Surrogate-model predictions

According to ML-HSE06, the Mo_{Cd}–Cr_{i} pair in CdTe (cadmium(II) telluride) has a pairing energy (neutral defects, positive if bound) of 0.47 eV.
At the estimated HSE06 level, the C_{B}–Si_{B} pair in h-boron nitride [P63/mmc] shows a pairing energy (p-type limit, EF = Ev, positive if bound) of -0.9 eV.
According to ML-estimated r2SCAN, diffusion of C-site W via C vacancies in hexagonal SiC (carborundum) [P63mc] (4H, doubly negative) has a migration barrier of 4.04 eV.
At the ML-predicted HSE06 level, the Mo_{Al}–V_{As} pair in AlAs (aluminium arsenide) shows a pairing energy (neutral defects, positive if bound) of 1.82 eV.